ML-DFT-r2SCAN predicts that the interface between CuAl2 and ZnSe(001) has an interfacial energy of 0.65 J/m².
ML-DFT-r2SCAN predicts that the (10-10) surface of V2CIn (space group P6_3/mmc) has an electron work function of 4.20 eV.